1. Au5MgGa4 (P4/mmm): ML-DFT (r2SCAN) volume per atom 18 Å³/atom
2. B16Mo7SO48 (P1): ML-r²SCAN+rVV10 maximum phonon frequency 1500 cm-1